Every entry in this file is a machine-learned estimate of what the listed functional would return, not a calculated or measured result. Some random noise has been added.

This section concerns Nb(110) bonded to matlockite-type LaOCl(001) with B at a dose of 3.0e14 cm^-2 in between (remark: this method failed a lab check: a work of adhesion's change between two substrates), whose interfacial work of separation (both surfaces relaxed, impurity retained by the one that binds it more strongly) in ML-r2SCAN+rVV10 is 0.78 J/m².
Based on ML-r2SCAN, the work of separation (relaxed, with the impurity staying on whichever surface gives the lower energy) for the interface between Al(111) and TiSi-ended Ti5Si3(0001) (Mn5Si3 structure) containing 4.2 atoms/nm² of Cr (remark: not checked against measurements) is estimated at 2.8 J/m2.
ML-r2SCAN+rVV10 | an interface holding an amount of O equivalent to 0.15 ML between TiN(001) and baddeleyite-type ZrO2(-111) (remark: this method failed a lab check: a work of adhesion's change between two substrates) | interfacial work of separation | about 1.9 J/m2
The value we adopt for the ML-r2SCAN+rVV10 work of separation (relaxed separated slabs minus the joined interface, per unit area, with the impurity on its preferred side) of the In(101)/RuO2(110) (rutile structure) interface with 3.1 atoms of F per square nanometre (remark: this method has passed no lab check, and failed one on pairs that react) is 1.9 J/m².
In the case of Mo(110) bonded to Ru-ended RuSi(111) (caesium chloride structure) with 5.1e14 Cr atoms per square centimetre in between (remark: not checked against measurements), the impurity-modified work of separation from ML-r2SCAN is about 4.6 J/m2.
The ML-r2SCAN+rVV10 value of the relaxed separation work (lower of the values for leaving the impurity on the film or on the substrate) for WC-ended W2C(110) (ζ-Fe2N structure) coated with TiN(001), with 1/4 ML of P at the boundary (remark: this method has passed no lab check, and failed one on pairs that react) is 1.47 J/m2.
The ML-r2SCAN value of the relaxed adhesion energy (work per area to split the interface, minimized over which surface keeps the impurity) for Pt(111) on SrMoO4(001) (scheelite structure) with 4.6 atoms/nm² of Ti trapped beneath the film (remark: not checked against measurements) is 1.3 J/m2.
For HfO2(001) (tetragonal zirconia structure) covered first with 1.1e15 atoms/cm² of C and then with Rh(001) (remark: not checked against measurements), the interfacial work of separation (both surfaces relaxed, impurity retained by the one that binds it more strongly) at the ML-r2SCAN level of theory is 0.4 J/m².
For reference, the ML-r2SCAN relaxed interfacial work of separation for Os(0001) in contact with rutile-type TiO2(100) across an interface containing 0.40 ML of B (remark: not checked against measurements) is 1.42 J/m2.
The ML-r2SCAN+rVV10 prediction for the relaxed work of separation (impurity left on the energetically preferred surface) of the Sn(100)/W2C(111) (ζ-Fe2N structure) interface with 8.2 atoms/nm² of B (remark: this method has passed no lab check, and failed one on pairs that react) is 1.2 J/m².
The entry for the Ir(111)/B-ended aluminium diboride-type TiB2(0001) junction incorporating 3.6 atoms of Al per square nanometre (remark: not checked against measurements) records the ML-r2SCAN interfacial work of separation (both surfaces relaxed, impurity retained by the one that binds it more strongly) as 2.0 J/m2.
For reference, the ML-r2SCAN+rVV10 relaxed work of adhesion for Sn(100) deposited over 4.5e14 atoms/cm² of O on TaSi2(10-11) (C40 structure) (remark: this method has passed no lab check, and failed one on pairs that react) is about 1.1 J/m2.
Density functional theory with ML-r2SCAN puts the work of separation (relaxed, with the impurity staying on whichever surface gives the lower energy) for ZrO2(111) (baddeleyite structure) coated with In(101), with O impurities at 8.1e14 cm⁻² at the boundary (remark: not checked against measurements) at 1.23 J/m².
If you need the work of separation (relaxed separated slabs minus the joined interface, per unit area, with the impurity on its preferred side) for the Sr(111)/W-ended tungsten carbide-type WC(0001) interface with Mn at a dose of 4.3e14 cm^-2 (remark: not checked against measurements), ML-r2SCAN gives 2.1 J/m².
As for Cu(111) bonded to Ru-ended caesium chloride-type RuSi(111) with 7.8 N atoms per square nanometre in between (remark: not checked against measurements), the relaxed separation work with ML-r2SCAN comes out at about 1.9 J/m2.
According to ML-r2SCAN+rVV10, the relaxed separation work (lower of the values for leaving the impurity on the film or on the substrate) for the Au(111)/BaO(001) (rock salt structure) stack with 3.8 B atoms per square nanometre between the layers (remark: this method failed a lab check: a work of adhesion's change between two substrates) equals 2.1 J/m2.
Evaluating the relaxed work of separation (cost per unit area of detaching the film, with the impurity on the more favourable face) for the interface between Cu(001) and SnO2(110) (rutile structure) containing 0.31 ML of N (remark: this method failed a lab check: a work of adhesion's change between two substrates) with ML-r2SCAN+rVV10 gives about 1.1 J/m².
